{"formula": "Nb3SeBr3Ge4", "sg": "No. 156", "xc": "ML-r2SCAN+rVV10", "electron band mass [m₀]": 0.57}
{"formula": "SrZnO2", "sg": "No. 122", "xc": "ML-HSE06 with spin-orbit coupling where it matters, over all directions", "electron band mass [m₀]": 0.36}
{"formula": "ZnHgSCl", "sg": "Pmma", "xc": "ML-r2SCAN+rVV10", "electron band mass [m₀]": 0.45}
{"formula": "CdCs2O2", "sg": "No. 139", "xc": "ML-DFT-r2SCAN", "electron band mass [m₀]": 0.73}
{"formula": "Zr5Ba5O13", "sg": "No. 2", "xc": "ML-r2SCAN+U", "electron band mass [m₀]": 0.83}
{"formula": "Na2MgSiO4", "sg": "Pna21", "xc": "ML-DFT-r2SCAN", "electron band mass [m₀]": 0.46}
{"formula": "Cu(IO3)2·2H2O", "sg": "No. 14", "xc": "ML-r2SCAN+rVV10", "electron band mass [m₀]": 19.4}
{"formula": "Nb7Li3O19", "sg": "No. 176", "xc": "ML-DFT-r2SCAN", "electron band mass [m₀]": 1.01}
{"formula": "RbLi4TaO5", "sg": "P-1", "xc": "ML-DFT-r2SCAN", "electron band mass [m₀]": 2.8}
{"formula": "Pb2FeMn9Cl24", "sg": "No. 2", "xc": "ML-r2SCAN+U+rVV10", "electron band mass [m₀]": 12.1}
{"formula": "Mg5Ge3W2N10", "sg": "No. 62", "xc": "ML-DFT-r2SCAN", "electron band mass [m₀]": 0.82}
{"formula": "CaMgS2", "sg": "No. 33", "xc": "ML-r2SCAN, without spin-orbit coupling, over all directions", "electron band mass [m₀]": 0.44}